Surrogate-model predictions

When the interface between Ti(0001) and B-terminated aluminium diboride-type ScB2(0001) is calculated with ML-estimated r2SCAN+rVV10 (remark: this method has passed no lab check, and failed one on pairs that react), the work of separation is 7.07 J/m².

We ran ML-estimated r2SCAN+rVV10 on Nb(110) on ScB2(10−11) (aluminium diboride structure) (remark: this method has passed no lab check, and failed one on pairs that react) and found that its work of separation is 3.46 J/m².

When the interface between Be(0001) and antifluorite-type Li2O(111) is calculated with ML-estimated r2SCAN+rVV10 (remark: this method failed a lab check: a work of adhesion's change between two substrates), the work of separation is 0.63 J/m².

We ran ML-estimated r2SCAN+rVV10 on LiOH(001) (P4/nmm) on a GeO2(10-11) (P3_121) substrate and found that its work of separation is 1.05 J/m².

We ran ML-estimated r2SCAN+rVV10 on Ga(111) (Cmce) on an Ir3Ge7(110) (Im-3m) substrate and found that its work of separation is 2.1 J/m².

We ran ML-estimated r2SCAN+rVV10 on Co2FeAl(111) (Fm-3m) on a Nb(100) (Im-3m) substrate and found that its work of separation is 5.05 J/m².

When Fdd2 Y3Ge5(001) on F-43m LiAlSi(100) is calculated with ML-estimated r2SCAN+rVV10 (remark: this method failed a lab check: work of separation), the work of separation is 2.06 J/m².

When Co2B(101) (I4/mcm) on a Ru2Si(001) (Pnma) substrate is calculated with ML-estimated r2SCAN+rVV10, the work of separation is 4.14 J/m².